Machine-learning estimates, not calculations

compound, functional, remark, result
Ce(111) on BaO-ended BaZrO3(001) (cubic perovskite structure), surrogate r2SCAN+rVV10, this method failed a lab check: a work of adhesion's change between two substrates, work of interfacial separation per unit area 1.19 J/m²
face-centered cubic rhodium(110) with an oP10-CrB4(101) overlayer, surrogate r2SCAN+rVV10, -, interface separation energy 4.1 J/m²
γ-Ni(100) with a tetragonal molybdenum dioxide (001) overlayer, surrogate r2SCAN+rVV10, -, interface separation energy 2.6 J/m²
orthorhombic copper germanium telluride (101) with an A15 tungsten(111) overlayer, surrogate r2SCAN+rVV10, -, interface separation energy 3.65 J/m²
CuAu(101) on MgWO4(−111) (wolframite structure), surrogate r2SCAN+rVV10, this method failed a lab check: a work of adhesion's change between two substrates, work of interfacial separation per unit area 0.6 J/m²
rhombohedral copper aluminum oxide (01-12) with an orthorhombic strontium pyrotantalate (010) overlayer, surrogate r2SCAN+rVV10, -, interface separation energy 0.83 J/m²
rhombohedral sodium lutetium sulfide (0001) with a hexagonal nickel antimonide (10-10) overlayer, surrogate r2SCAN+rVV10, this method failed a lab check: work of separation, interface separation energy 0.43 J/m²
Fd-3m Fe3O4(100) on R-3m KSmS2(10-14), surrogate r2SCAN+rVV10, this method failed a lab check: work of separation, interface separation energy 1.03 J/m²